# Properties predicted by machine learning for possibly hypothetical materials (not calculations)

| formula | symmetry | system | functional | change in total magnetic moment [μ_B] |
|---|---|---|---|---|
| Na$_{2}$O | Cmcm | neutral vacant O site, oxygen-rich environment | ML-DFT-r2SCAN | 0.0 |
| BaGa$_{4}$O$_{7}$ | Pmn2$_{1}$ | neutral vacant O site, oxygen-rich environment | ML-DFT-r2SCAN | 0.0 |
| Bi2Ni4O9 | P-3c1 | neutral Ni vacancy, Ni-rich | ML-DFT-r2SCAN | -0.1 |
| FeCo | Pm-3m | neutral vacant Co site, cobalt-rich environment | ML-DFT-r2SCAN | -2.5 |
| LaCuSi | P6$_{3}$/mmc | neutral vacant Si site, silicon-rich environment | ML-DFT-r2SCAN | 0.0 |
| Ir2Mg11 | I-43m | neutral Mg vacancy, Mg-rich | ML-DFT-r2SCAN | 0.0 |
| Ra8SiTi7O24 | I4mm | neutral Ra vacancy, Ra-rich | ML-DFT-r2SCAN | 0.1 |
| Zn2TeS | R3m | neutral S vacancy, S-rich | ML-DFT-r2SCAN | 0.0 |
| MgOs$_{2}$O$_{6}$ | P4$_{2}$/mnm | neutral vacant Mg site, magnesium-rich environment | ML-DFT-r2SCAN | 0.0 |
| Cs₄RbKSb₂ | P6̄m2 | neutral vacancy on the cesium sublattice, cesium chemical potential at its upper limit | ML-DFT-r2SCAN | 0.8 |
| BaFe$_{2}$AsN | Cmcm | neutral vacant Ba site, barium-rich environment | ML-DFT-r2SCAN | 0.0 |
| YBWN4 | P21 | neutral N vacancy, N-rich | ML-r2SCAN+rVV10 | 1.0 |
| Sc3Mn2Ge3 | Cmcm | neutral Ge vacancy, Ge-rich | ML-DFT-r2SCAN | 0.7 |
| Ir2TaGe | Fm-3m | neutral Ir vacancy, Ir-rich | ML-DFT-r2SCAN | -0.3 |
| In2SeS2 | I41md | neutral S vacancy, S-rich | ML-r2SCAN+rVV10 | 0.0 |
| AgAl$_{3}$As$_{2}$Se$_{2}$ | P-4m2 | neutral vacant Se site, selenium-rich environment | ML-DFT-r2SCAN | 0.0 |